A fitted model's guesses for materials that may not exist

Nb₄Si₃ (space group Pnma, no. 62) by ML-r2SCAN -> shear modulus 102 GPa
Ca₂P₂O₇ (space group C2/m, no. 12), (110)-oriented surface by ML-r2SCAN -> ionization energy 6.54 eV
AlNbO4 (space group C2/m), Cl on O's site by ML-r2SCAN with HSE06 band edges (remark: further charges may be stable) -> transition level above valence band (+1/0) 4.10 eV
BiSbSe₈S₂ (space group C2/m, no. 12), neutral Bi monovacancy (V_{Bi}), Bi-rich by ML-r2SCAN -> defect formation energy 2.58 eV
Y3OsO7 (space group C2221) by ML-HSE06 -> estimated band gap 2.34 eV
cubic KBr (110) grown on SiC (110) (F4̄3m) by ML-r2SCAN+rVV10 (remark: this method failed a lab check) -> work of separation 0.54 J/m²
orthorhombic CuTe (001)/cubic BaO (100) interface by ML-r2SCAN+rVV10 with HSE06 band edges (remark: this method failed a lab check) -> electron barrier 2.55 eV
Co (0001)/TiSi-ended Mn5Si3-structured Ti₅Si₃ (0001) interface by ML-r2SCAN+rVV10 (remark: this method failed a lab check) -> work of separation 3.90 J/m²